# Learned estimates of DFT results (not calculations)

crystal	symmetry	system	functional	remark	result
Zr2Ga on H-terminated diamond(111)	-	-	ML-r2SCAN with HSE06 band edges	this method failed a lab check	n-type barrier height 4.55 eV
BiAu5Ca6	Cmmm, No. 65	one calcium and one bismuth atom with their lattice sites swapped, charge: 0	ML-r2SCAN meta-GGA	-	formation energy of a close antisite pair 2.03 eV
Ti2SrN3	P-3m1, No. 164	-	ML-r2SCAN, quasi-harmonic to first order	-	average linear CTE at 300 K (r2SCAN) 11.0 ppm/K
PdGe in contact with β-Ga2O3(100)	-	-	ML-r2SCAN meta-GGA	-	areal energy density of the interface 1.66 J/m^2
Zn0.4375Cd0.5625Se/InP0.875Sb0.125 on InP(110)	-	-	ML-HSE06+SOC	this method failed a lab check	conduction band offset E_c(second layer) − E_c(first layer) 0.04 eV
Cu3AgS2	R-3m, No. 166	copper-site magnesium	ML-r2SCAN with HSE06 band edges	further charges may be stable	ε(+/0) − E_v 1.72 eV
Zr3Cu gate electrode on a-ZrO2, with 4.5 interfacial O atoms per nm²	-	-	ML-r2SCAN meta-GGA	a learned potential made the glass; this method failed a lab check	effective workfunction Φ_eff 3.62 eV
Si3Sn4WO16	P-1, No. 2	for T = 300 K	ML-r2SCAN+U	-	phonon thermal conductivity of the isotopically pure crystal 12.5 W m-1 K-1